ML-r²SCAN predicts that AuIrLa2 (P21/m, no. 11) has a reflectivity for light of wavelength 633 nm of 47 %. ML-HSE gives K4Zr5O12 (P-3m1) an index of refraction of 1.9. ML-r²SCAN+U predicts that a neutral vanadium-site vacancy (v(V)) in V7O13 (P-1, no. 2) (V-rich conditions) has a formation energy without structural relaxation of 7 eV. ML-r²SCAN and HSE06 gives Ti2YbLaO7 (Fd-3m, no. 227) an electronic part of the polarisability (αel) of 18 Å³ per formula unit. ML-r²SCAN gives Rh3V2Mg (P4/mmm, no. 123) an imaginary part of the interband dielectric function at 0.75 eV of 56. ML-r²SCAN predicts that Ga2IrLi4 (R-3m, no. 166) has a longitudinal elastic wave velocity (vl) of 4.0 km/s. ML-r²SCAN predicts that InNb3B4 (Pmmm, no. 47) has an elastic stiffness constant C12 of 120 GPa. ML-r²SCAN predicts that K2LiGaAs2 (Ibam) has an elastic stiffness constant C13 of 12 GPa. ML-r²SCAN gives Al2AuIr2CoTi2 (P-4m2, no. 115) a ΔHf (incl. SOC) of -0.8 eV atom⁻¹. ML-r²SCAN gives Sc2HfS5 (Pnma) an intensity of the strongest IR band of 1029 km/mol. ML-r²SCAN+rVV10 gives Sn2ZrK4Se8S2 (P21/c, no. 14) a density-of-states mass md* for holes of 3.8 mₑ. ML-r²SCAN gives a (10-11) slab of ordered KBa0.5Ca0.5NbO4 (P-3m1, no. 164) a predicted surface band gap of 4.1 eV. ML-r²SCAN predicts that V2AcK3O8 (P-3m1, no. 164) has a splitting between the lowest and second-lowest conduction bands of 0.0 eV. ML-r²SCAN predicts that CuRbSe2 (I-42d, no. 122) has an average interband ε₂ between 800 and 2500 nm of 9. ML-r²SCAN gives IrMoGaTi (I-42m, no. 121) a volume of 15 Å^3/atom. ML-r²SCAN+U+rVV10 predicts that Rh4BrN7O26 (I4122, no. 98) has a modulus of elasticity in tension of 43 GPa. ML-r²SCAN gives Zn2AsIrN (P3c1, no. 158) an imaginary part of the interband dielectric function at 1.5 eV of 11. ML-r²SCAN predicts that WVCuTa (F-43m, no. 216) has a universal anisotropy index (5G_V/GR + KV/KR − 6) of 0.26. ML-r²SCAN gives Sc2O5C (Ama2, no. 40) an elastic stiffness constant C11 of 254 GPa. ML-r²SCAN predicts that AlPdPt2 (Fmmm, no. 69) has a Poisson's ratio ν of 0.37. ML-r²SCAN predicts that SnBiO4 (C2/c, no. 15) has a vibrational contribution to the free energy at 50 K of 60 meV/atom. ML-r²SCAN+rVV10 gives RbK3S2 (P-4m2) a ratio of bulk modulus to shear modulus of 2.3. ML-r²SCAN gives Zn3H3C6BrN8 (P-1, no. 2) a vibrational contribution to the free energy at 50 K of 137 meV/atom. ML-r²SCAN predicts that Li8OI3Cl3 (R-3m, no. 166) has an in-plane (ab) electron effective mass of 0.5 mₑ. ML-r²SCAN with HSE06 band edges gives O incorporated on the N sublattice (O(N)) in ordered Ga0.75Al0.25N (Cm, no. 8) (under the most favorable growth conditions for the defect) (remark: further charges may be stable) a defect formation energy ΔHD,q (q = 0, EF = EV) of 2.1 eV. ML-r²SCAN gives Rh4NdB (P6/mmm, no. 191) an imaginary part of the interband dielectric function at 1 eV of 50. ML-r²SCAN predicts that Y14Sc6IrRu7Rh12 (P-421m) has a reflectance at the local minimum of the reflection spectrum of 41 %. ML-r²SCAN+U predicts that Ba3LuNi4As3O21 (P312) has a predicted minimum direct band gap of 1.3 eV. ML-r²SCAN+rVV10 shifted to the HSE06 gap predicts that C16H8F2Cs2O2 (P21/c) has an optical absorption edge at 10 μm⁻¹ (direct transitions only) of 3.8 eV. ML-r²SCAN+rVV10 predicts that amorphous Ti14.4La12.3B6.9Ta2.5O63.9 (remark: a learned potential made the glass) has a mean coordination of the cations of 5.9. ML-r²SCAN with spin–orbit coupling predicts that BaSr2MoN4 (Pmn21) has a VB spin splitting of 0.1 meV. ML-r²SCAN shifted to the HSE06 gap gives PbCo2Na2S4 (Fmmm, no. 69) an optical absorption edge at 1 μm⁻¹ (direct transitions only) of 2.0 eV.